Estimates for ideal, clean interfaces

According to ML-predicted r2SCAN+rVV10, P63/mmc TaS2(0001) on P42/mnm GeO2(100) (remark: this method failed a lab check: work of separation) has a W_sep of 0.27 J/m^2.